Machine-learning estimates, not calculations

At the ML-HSE06 level, one Sr atom in place of a host Al atom next to one Hf atom in place of a host Al atom in rhombohedral LaAlO3 shows a E_B (neutral) of 4.83 eV.